Output of a DFT surrogate for possibly hypothetical materials (not first-principles results):

Formula, Symmetry, Method, Result
Sr2NiAuGe2, P-6m2, ML-r²SCAN, 550 nm reflectance 53 %
BiLaBr6, C2, ML-r2SCAN+rVV10, density of states effective mass for electrons 8 m₀
SnNbFeCu, F-43m, ML-r²SCAN, interband part of Im ε(ω) at a photon energy of 1.5 eV 29
NbGe5Ru4Rh2, Pn-3m, ML-r²SCAN, hydrostatic bulk modulus 230 GPa